Estimated by a model fitted to DFT

- crystalline InGaZnO4, with Ga and Zn ordered in rows, As substituting for In next to substitutional As on the Zn sublattice: ML-estimated HSE06 (remark: shallow levels aren't counted) thermodynamic charge transition level (+5/+3) from the valence band 1.21 eV
- wurtzite GaN (space group P63mc), Hf_Ga-Mn_Ga pair: ML-HSE06 (remark: shallow levels aren't counted) ε(+2/+1) − E_V 0.41 eV
- Hf0.5Zr0.5O2 in hafnia's polar orthorhombic form, with Hf and Zr in alternate (001) planes, single Zn atom replacing Hf and Ga occupying one Hf site side by side: ML-predicted HSE06 (remark: shallow levels aren't counted) transition level above valence band (0/-1) 1.08 eV
- monoclinic ZrO2, tungsten at a zirconium site next to a manganese atom at an interstitial site: estimated HSE06 (remark: shallow levels aren't counted) ε(+6/+5) − E_V 0.86 eV
- monoclinic HfO2 (space group P21/c), La_Hf substitution next to a Ni atom at an interstitial site: estimated HSE06 (remark: shallow levels aren't counted) thermodynamic -1/-2 level above the valence band 5.49 eV
- bulk hexagonal BN, Cl atom at an interstitial site paired with a Cu_i interstitial: ML-predicted HSE06 (remark: shallow levels aren't counted) +1/0 charge-state transition energy above the VBM 2.44 eV
- CaF2 (space group Fm-3m), nearest-neighbour pair of S substituting for F and the Ni_i defect: surrogate HSE06 (remark: shallow levels aren't counted) thermodynamic charge transition level (+2/+1) from the valence band 3.25 eV
- bulk 2H-MoS2, nearest-neighbor pair of a cobalt atom at an interstitial site and substitutional sodium on the molybdenum sublattice: ML-predicted HSE06 (remark: shallow levels aren't counted) energy of the 0/-1 transition above the valence band top 0.31 eV
- bixbyite In2O3 (space group Ia-3), Mo_In substitution next to P in place of one O atom: surrogate HSE06 (remark: shallow levels aren't counted) transition level above valence band (+2/+1) 2.18 eV
- α-quartz SiO2, nearest-neighbor pair of Mg on the Si site and substitutional Li on the Si sublattice: surrogate HSE06 (remark: shallow levels aren't counted) transition level above valence band (0/-1) 2.68 eV
- wurtzite AlN (space group P63mc), B on Al's site next to Fe on Al's site: surrogate HSE06 (remark: shallow levels aren't counted) transition level above valence band (+1/0) 0.71 eV
- α-Al2O3, nearest-neighbor pair of a N_O substitution and Ga at an Al site: ML-estimated HSE06 (remark: shallow levels aren't counted) location of ε(0/-1) above the valence band edge 2.84 eV
- 4H-SiC, Ni at an interstitial site next to one Si atom in place of a host C atom: ML-predicted HSE06 (remark: shallow levels aren't counted) transition level above valence band (+2/+1) 0.65 eV
- rutile GeO2, Cl_O-Co_i complex: estimated HSE06 (remark: shallow levels aren't counted) +4/+3 thermodynamic level (from VBM) 0.12 eV
- Ge-I, nearest-neighbor pair of an extra, interstitial Ni atom and Al at a Ge site: ML-HSE06 (remark: shallow levels aren't counted) transition level above valence band (0/-1) 0.29 eV
- zincblende Si0.5Ge0.5, complex of an interstitial vanadium atom and a N substitutional on Si, an ordered alloy: ML-estimated HSE06 hybrid DFT (remark: shallow levels aren't counted) (1+/0) level relative to the valence band maximum 0.48 eV